Surrogate-model predictions

C (Fd-3m), extra, interstitial F atom beside a Cu atom at an interstitial site by ML-predicted HSE06 (remark: shallow levels aren't counted) -> transition level for 0/-1 relative to the VBM 4.5 eV